Values estimated by a neural network for possibly hypothetical materials (not calculations).

At the ML-r2SCAN meta-GGA level, BaSrTi₂OSe₂Cl₂ in I4mm, tetragonal shows an intraband plasma frequency of 1.23 eV.
According to ML-r2SCAN+rVV10 with HSE06 band edges, a Ni substitutional on Te in Zn₃AsTe₂ in P1, triclinic (remark: further charges may be stable) has a (−/0) CTL above the VBM of 0.45 eV.
At the ML-r2SCAN meta-GGA level, the Ga₃Sn₄Ir₉(2 0 1) surface in Cmmm, orthorhombic shows a work function φ of 4.85 eV.
According to ML-r2SCAN+rVV10, Ca3Mg2O5 in Immm has a bulk modulus B of 134 GPa.